| Crystal | Method | Remark | Ec − EF at the interface [eV] |
|---|---|---|---|
| cubic TaN (100) deposited on GaSb (110) | ML-r2SCAN+rVV10 with HSE06 band edges | this method failed a lab check | 0.78 |
| tetragonal YSi2 (103) deposited on Tl2PtCl6 (100) | ML-r2SCAN+rVV10 with HSE06 band edges | this method failed a lab check | 0.40 |
| Pm-3m ZrRh3(110) on Pnma LaScO3(100) | ML-r2SCAN+rVV10 with HSE06 band edges | this method failed a lab check | 2.35 |
| PtSn (10-10) deposited on K2MgH4 (001), lattice match 2 | ML-r2SCAN+rVV10 with HSE06 band edges | this method failed a lab check | 2.20 |
| Ti2O (0001) deposited on SnS2 (0001) | ML-r2SCAN+rVV10 with HSE06 band edges | this method failed a lab check | 0.74 |
| AuSn (0001) deposited on CdZnTe2 (100) [zincblende (110)] | ML-r2SCAN+rVV10 with HSE06 band edges | this method failed a lab check | 0.90 |
| Pd (111) deposited on AgIn5Se8 (001) | ML-r2SCAN+rVV10 with HSE06 band edges | this method failed a lab check | 0.32 |
| Mo2GaC (0001) deposited on TeO2 (101) | ML-r2SCAN+rVV10 with HSE06 band edges | this method failed a lab check | 1.76 |
| NbP (101) deposited on YInO3 (10-10) | ML-r2SCAN+rVV10 with HSE06 band edges | this method failed a lab check | 0.26 |
| Ru (10-11) deposited on Sb2Te3 (0001) | ML-r2SCAN+rVV10 with HSE06 band edges | this method failed a lab check | -0.16 |
| P63/mmc CuS(0001) on F-43m ErAuSn(100) | ML-r2SCAN+rVV10 with HSE06 band edges | this method failed a lab check; 4f levels left out | 0.12 |
| Pm (0001) deposited on BiInO3 (010), lattice match 2 | ML-r2SCAN+rVV10 with HSE06 band edges | this method failed a lab check; 4f levels left out | 1.32 |